Properties predicted by machine learning (not first-principles results)

crystal	functional	remark	Schottky barrier to the conduction band [eV]
Pm-3m ScPd3(111) on Fm-3m HfO2(111)	ML-r²SCAN+rVV10 with HSE06 band edges	this method failed a lab check	1.72
TaRu (110) [P4/mmm] contact to PrOI (001) [P4/nmm]	ML-r²SCAN+rVV10 with HSE06 band edges	this method failed a lab check; 4f levels left out	1.00
Ti5Si4 (001) [P41212] contact to ZrO2 (110) [P21/c]	ML-r²SCAN+rVV10 with HSE06 band edges	this method failed a lab check	1.10
P6/mmm CoSn(0001) on Fm-3m LaN(100)	ML-r²SCAN+rVV10 with HSE06 band edges	this method failed a lab check	-0.25
P4/mbm YB4(100) on P31c Si3N4(10-10)	ML-r²SCAN+rVV10 with HSE06 band edges	this method failed a lab check	3.71
Ti2AlC (0001) [P63/mmc] contact to Fe2O3 (10-11) [R-3c]	ML-r²SCAN+rVV10 with HSE06 band edges	this method failed a lab check	1.06
In (110) [I4/mmm] contact to SrGa2Te4 (110) [Cccm], coincidence cell 2	ML-r²SCAN+rVV10 with HSE06 band edges	this method failed a lab check	0.07
NbGe2 (0001) [P6222] contact to BaTe3 (100) [P-421m]	ML-r²SCAN+rVV10 with HSE06 band edges	this method failed a lab check	0.77
Ag (110) [Fm-3m] contact to AlN (11-20) [P63mc]	ML-r²SCAN+rVV10 with HSE06 band edges	this method failed a lab check	2.80
Pd2Ge (10-10) [P-62m] contact to YPO4 (100) [I41/amd]	ML-r²SCAN+rVV10 with HSE06 band edges	this method failed a lab check	3.62
Ho (0001) [P63/mmc] contact to ZnS (110) [F-43m]	ML-r²SCAN+rVV10 with HSE06 band edges	this method failed a lab check; 4f levels left out	0.97
ZrRu (111) [Pm-3m] contact to Gd2O3 (110) [Ia-3]	ML-r²SCAN+rVV10 with HSE06 band edges	this method failed a lab check; 4f levels left out	1.31
Ti2AlN (10-10) [P63/mmc] contact to SnO2 (100) [P42/mnm]	ML-r²SCAN+rVV10 with HSE06 band edges	this method failed a lab check	-0.56
Ta5Si3 (211) [I4/mcm] contact to MgF2 (101) [P42/mnm], coincidence cell 2	ML-r²SCAN+rVV10 with HSE06 band edges	this method failed a lab check	2.80
MoSi2 (001) [I4/mmm] contact to CdSnP2 (110) [I-42d]	ML-r²SCAN+rVV10 with HSE06 band edges	this method failed a lab check	0.32
YbHg (111) [Pm-3m] contact to ZnPdF6 (0001) [R-3]	ML-r²SCAN+rVV10 with HSE06 band edges	this method failed a lab check	0.49
NbAs (001) [I41md] contact to Bi2O2Se (112) [I4/mmm]	ML-r²SCAN+rVV10 with HSE06 band edges	this method failed a lab check	-0.48
AuZn (110) [Pm-3m] contact to LaAlO3 (110) [Pm-3m]	ML-r²SCAN+rVV10 with HSE06 band edges	this method failed a lab check	1.23
WB (001) [I41/amd] contact to La2TiO5 (100) [Pnma]	ML-r²SCAN+rVV10 with HSE06 band edges	this method failed a lab check	1.65
PdTe (0001) [P63/mmc] contact to Ba3SiO5 (110) [I4/mcm]	ML-r²SCAN+rVV10 with HSE06 band edges	this method failed a lab check	2.91
RuO2 (100) [P42/mnm] contact to Er2O2Se (01-11) [P-3m1]	ML-r²SCAN+rVV10 with HSE06 band edges	this method failed a lab check; 4f levels left out	2.60
Fm-3m Au(110) on P-3m1 La2O3(0001)	ML-r²SCAN+rVV10 with HSE06 band edges	this method failed a lab check	2.95
Ti3Al (10-10) [P63/mmc] contact to BaZrO3 (100) [Pm-3m]	ML-r²SCAN+rVV10 with HSE06 band edges	this method failed a lab check	0.75
Pt3Si (10-1) [C2/m] contact to WO3 (001) [P4/nmm]	ML-r²SCAN+rVV10 with HSE06 band edges	this method failed a lab check	-0.63